Estimates, from a fitted model

Columns: ML-estimated C44 [GPa]; ML-estimated atomic volume [Å³]; ML-estimated Debye temperature θ_D [K]
GeC = 178, 11.92, 740
Pb3CoTa2O9 = 61, 13.30, 310
La2SeBr4 = 16.8, 29.9, 190
PtYO3 = 70, 12.21, 390
MgP [Fm-3m, no. 225] = 34.2, 19.53, 460
Sb0.3Sn0.7 = 24.3, 28.5, 190
Ti0.9Ge0.1O2 [P42/mnm, no. 136] = 111, 10.39, 750
V3Sb7 [Im-3m, no. 229] = 31.4, 20.9, 250
V2Ti = 30.9, 15.28, 290
Tc0.95Re0.05 = 119, 14.33, 440
SO = 4.64, 19.49, 210
Pd0.9Fe0.1 = 87, 14.51, 290
MgCaGe2O6 [R-3, no. 148] = 70, 11.55, 560
Ta2Mn0.16Co0.84O6 = 88, 11.43, 460
Sc2Ge2O7 = 72, 12.13, 560
Hg3CrCl6 = 9.0, 26.4, 130
Ho4Ge2S3O7 = 53, 14.87, 380
F = 1.66, 15.15, 160
Ni2Ge = 40.3, 11.61, 340
EuNb0.07O3Ti0.93 = 106, 12.06, 520
Zn2O = 22.2, 14.00, 290
Fe0.1Cu0.9 = 78, 11.94, 330
NiCo6K9F23 = 27.7, 14.16, 400
C0.55N0.45 = 105, 7.88, 1000
NbCrGaPd2 = 77, 15.04, 290
Sr3Ta2CuO9 = 58, 12.70, 380
EuCd2 = 23.5, 27.7, 170
Co2LuO2C = 55, 11.00, 370
Ba1.08Ni0.92 = 6.3, 31.7, 130
Ga2DySr2C = 36.0, 24.7, 280
Li11Cr2Cl17 = 16.1, 18.96, 320
Mg3Fe2Ge3O12 = 79, 10.48, 630